Surrogate-model predictions

- Fe3Al2Si4(010)/V3Sb(110): surrogate r2SCAN+rVV10 work of separation 5.11 J/m²
- Fm-3m HfN(100) on Cmcm NiB(111): surrogate r2SCAN+rVV10 work of separation 2.8 J/m²
- Nb2O5(100)/Cs2GeF6(111): surrogate r2SCAN+rVV10 work of separation 0.25 J/m²
- ThO2(111)/GaAs(111)B: surrogate r2SCAN+rVV10 work of separation 0.97 J/m²
- Nb3Si2(110)/Ir(111): surrogate r2SCAN+rVV10 work of separation 5.6 J/m²
- P63/mmc Tm(0001) on P6/mmm HfB2(10-11): surrogate r2SCAN+rVV10 work of separation 3.45 J/m²
- P63/mmc V2AlC(10-10) on I41/amd WB(112): surrogate r2SCAN+rVV10 work of separation 2.57 J/m²
- Cu3Al(100)/Rb2Te(111): surrogate r2SCAN+rVV10 (remark: this method failed a lab check: work of separation) work of separation 0.46 J/m²
- Nb(111)/RbYS2(0001): surrogate r2SCAN+rVV10 (remark: this method failed a lab check: work of separation) work of separation 0.27 J/m²
- Ca(111) on matlockite-type BiOCl(001): surrogate r2SCAN+rVV10 (remark: this method failed a lab check: a work of adhesion's change between two substrates) work of separation 0.82 J/m²
- Fm-3m Fe3Si(111) on Fm-3m Cu(110): surrogate r2SCAN+rVV10 work of separation 3.8 J/m²
- ScN(100)/MgB4(101): surrogate r2SCAN+rVV10 work of separation 2.36 J/m²